These calculated values have been blurred a little, so none is exact.

Based on approximate r²SCAN, the transition level above valence band (+1/0) for Ga_{Al}–Zn_{Al} in w-AlN is estimated at -0.5 eV.
The approximate r2SCAN+rVV10 with HSE06 band edges number for the electron barrier of I-4 Zr3Te(101) on Fm-3m Li2Se(110) (remark: this method failed a lab check: a barrier's change between two metals on one substrate) is about 1.3 eV.
Q: What is the approximate r2SCAN+rVV10 unrelaxed work of separation for monolayer WSSe (S side down) on Mo(111)? A: about 2.0 J/m².
Using approximate r2SCAN (Ansatz, on VASP's structure, k points: 4, spin orbit: False), we find that the segregation energy from the bulk for As_Si at the a-Pt0.50Si0.50/Si contact (plane 2, site 4, 4 Si neighbours, sample 2) is -0.81 eV.
Density functional theory with approximate HSE puts the segregation energy (from the interior of In0.5Al0.5P) for Mg in place of Al, Ga or In at the interface of In0.5Al0.5P on In0.5Ga0.5P(001) (1.55×10¹⁴ per cm²) at -0.1 eV.
Approximate HSE puts the binding energy (positive if they attract) (Fermi level at mid-gap) for Ga_{Al}–Hf_{Al} in corundum (Al2O3) at about 0.47 eV.
For the binding energy (positive if they attract) (between neutral defects) of S on C's site next to interstitial O in 4H-SiC (P63mc), approximate HSE yields about 2.66 eV.
Evaluating the free energy of segregation to grain boundaries for Al in the Ru matrix (T = 600 K) with approximate r²SCAN gives -0.25 eV.
For the binding energy (positive if they attract) (between neutral defects) of Ta_{Hf}–N_{i} in monoclinic HfO2 (P21/c, no. 14) (remark: Ta_Hf–N_i can rearrange into a lower defect; N_i can rearrange into a lower defect), approximate HSE yields 2.2 eV.
Turning to Co(0001) on Hf-ended SrHfO3(010) (orthorhombic perovskite structure) (remark: this method failed a lab check: a work of adhesion's change between two substrates), the approximate r2SCAN+rVV10 work of separation amounts to about 1.23 J/m².
